ML estimates for known or invented materials.

[ML-r2SCAN] Ga2(C2O4)(HPO3)2·4H2O (P-1, No. 2): static εr = 5.28
[ML-r2SCAN+U and HSE06] MnCuF5·2H2O (Imma): static εr = 6.21
[ML-r2SCAN+U and HSE06] KFe3(MoO4)2(OH)6 (R-3m, No. 166): static εr = 9.7
[ML-HSE06] CaGaAlO4 (Pnma): static εr = 11.3
[ML-r2SCAN+rVV10] CsCrP2Se7 (C2, No. 5): static εr = 9.3
[ML-r2SCAN] La2MgSiO6 (P2_1/c, No. 14): static εr = 23.2
[ML-r2SCAN] MgB2C2 (Pnnm, No. 58): static εr = 12.2
[ML-HSE06] GeMo3H12C2N6O12 (P-1): static εr = 6.20
[ML-r2SCANh] KRe2AgO8 (P-4, No. 81): static εr = 6.33
[ML-r2SCAN and r2SCAN+rVV10] GeSe (Pnma): static εr = 19.0
[ML-r2SCAN] LiLaTi2O6 (Pmc21): static εr = 48.8
[ML-HSEsol] K2Sm2BeZnTe6 (P-1): static εr = 11.5